I4/mmm In(001) on R-3m RbTmS2(10-14) | ML-r²SCAN+rVV10 | minimum distance across the interface d$_{min}$: 2.78 Å
Pm-3n Mo3Ge(110) on Cm AlGa3N4(010) [wurtzite (11-20)] | ML-r²SCAN+rVV10 | minimum distance across the interface d$_{min}$: 2.02 Å
cubic RuSi (110)/cubic Mg$_{2}$Ge (111) interface | ML-r²SCAN+rVV10 | minimum distance across the interface d$_{min}$: 2.51 Å
marcasite-type CuSe$_{2}$ (010)/rhombohedral InGaZnO$_{4}$ (11$\bar{2}$0) interface | ML-r²SCAN+rVV10 | minimum distance across the interface d$_{min}$: 2.43 Å
Cmcm AgCuS(110) on P-43m Cu3TaS4(100) | ML-r²SCAN+rVV10 | minimum distance across the interface d$_{min}$: 2.26 Å
rock-salt LiF (100)/monoclinic LaTaO$_{4}$ (011) interface | ML-r²SCAN+rVV10 | minimum distance across the interface d$_{min}$: 1.92 Å
hexagonal Hf (10$\bar{1}$1)/cubic CaS (100) interface | ML-r²SCAN+rVV10 | minimum distance across the interface d$_{min}$: 2.65 Å
cubic NaF (100)/bcc V (110) interface | ML-r²SCAN+rVV10 | minimum distance across the interface d$_{min}$: 2.10 Å
F-43m ZnS(110) on C2/c LiTa3O8(110) | ML-r²SCAN+rVV10 | minimum distance across the interface d$_{min}$: 1.99 Å
F-43m CdS(100) on I-42m Zr3GeO8(101) | ML-r²SCAN+rVV10 | minimum distance across the interface d$_{min}$: 2.19 Å
tetragonal BiOF (001)/monoclinic Ag$_{2}$ZnSiO$_{4}$ (010) interface | ML-r²SCAN+rVV10 | minimum distance across the interface d$_{min}$: 2.15 Å
tetragonal MgH$_{2}$ (110)/chalcopyrite CuInTe$_{2}$ (001) interface | ML-r²SCAN+rVV10 | minimum distance across the interface d$_{min}$: 1.63 Å
rutile IrO$_{2}$ (100)/Mn5Si3-type Y$_{5}$Si$_{3}$ (10$\bar{1}$0) interface | ML-r²SCAN+rVV10 | minimum distance across the interface d$_{min}$: 2.03 Å
hexagonal SrPd$_{5}$ (10$\bar{1}$0)/cubic RuSi (110) interface | ML-r²SCAN+rVV10 | minimum distance across the interface d$_{min}$: 2.28 Å
tetragonal Cu$_{2}$CdSnS$_{4}$ (103)/rock-salt PbPo (111) interface | ML-r²SCAN+rVV10 | minimum distance across the interface d$_{min}$: 2.68 Å
fcc Rh (100)/orthorhombic ScAlO$_{3}$ (100) interface, fit 2 | ML-r²SCAN+rVV10 | minimum distance across the interface d$_{min}$: 2.05 Å